Machine-learning estimates, not calculations

Compound  Functional  Remark  Work of separation [J/m2]
Ta2C(0001)/Rb2HgO2(101)  ML-estimated r²SCAN+rVV10  this method failed a lab check: work of separation  0.31
Fm-3m La(100) on I4/mmm TiGa3(101)  ML-estimated r²SCAN+rVV10  -  2.74
Fm-3m Cu(111) on Pnma GeS(100)  ML-estimated r²SCAN+rVV10  this method failed a lab check: work of separation  1.17
Sn-terminated Ti2SnC(0001)/Au(001) interface  ML-estimated r²SCAN+rVV10  this method has passed no lab check, and failed one on pairs that react  2.13
Nb2O5(100)/Al6Ge5(10-11)  ML-estimated r²SCAN+rVV10  -  1.52
AlAs(110)/LaScO3(001)  ML-estimated r²SCAN+rVV10  -  1.96
MoN(0001)/CuPd(110) interface  ML-estimated r²SCAN+rVV10  this method has passed no lab check, and failed one on pairs that react  2.64
P63mc ZnO(10-10) on C2/c Nb2O5(111)  ML-estimated r²SCAN+rVV10  -  1.08
K2Pt(111)/TlCl(110)  ML-estimated r²SCAN+rVV10  -  0.55
I4/mcm Ni2B(101) on Fddd TiSi2(001)  ML-estimated r²SCAN+rVV10  -  4.03
α-cristobalite-structured SiO2(101)/CuZn(110) interface  ML-estimated r²SCAN+rVV10  this method failed a lab check: a work of adhesion's change between two substrates  0.29
TbTe(100)/CuRhO2(01-12)  ML-estimated r²SCAN+rVV10  this method failed a lab check: work of separation  2.1
P63/mmc Ti2AlN(0001) on Fm-3m TiN(100)  ML-estimated r²SCAN+rVV10  -  3.23
I4/mmm Ca4Bi2O(001) on Fm-3m PbSe(100)  ML-estimated r²SCAN+rVV10  -  0.59
Pt2B(0001)/perovskite CaSnO3(001)  ML-estimated r²SCAN+rVV10  this method failed a lab check: work of separation  1.95
Im-3m K(111) on Fm-3m ZrO2(111)  ML-estimated r²SCAN+rVV10  this method failed a lab check: work of separation  0.61
Im-3m Mo(110) on P63/mmc MnAs(10-10)  ML-estimated r²SCAN+rVV10  -  2.91
I41/amd Sn(110) on Pnma YCuS2(001)  ML-estimated r²SCAN+rVV10  this method failed a lab check: work of separation  0.54
Co2Si(001)/V2C(110)  ML-estimated r²SCAN+rVV10  -  5.62
V2GaC(0001)/Ba2CaWO6(110)  ML-estimated r²SCAN+rVV10  this method failed a lab check: work of separation  2.39
Im-3m W(100) on Pm-3m Pd3Sn(100)  ML-estimated r²SCAN+rVV10  -  4.67
P6/mmm HfB2(10-11) on Fm-3m KBr(100)  ML-estimated r²SCAN+rVV10  this method failed a lab check: work of separation  0.74
ReB2(11−20)/Co(0001) interface  ML-estimated r²SCAN+rVV10  this method has passed no lab check, and failed one on pairs that react  4.61
TiC(100)/Na(110)  ML-estimated r²SCAN+rVV10  -  1.04